Estimated by a model fitted to DFT

Cmcm LaRh(111) on P63/mmc Ho(0001) was studied in ML-r2SCAN+rVV10, where its work of separation per unit area equals 2.35 J m⁻².

V3S(101) deposited on Ti3O(10-10) was studied in ML-r2SCAN+rVV10, where its work of separation per unit area equals 3.72 J m⁻².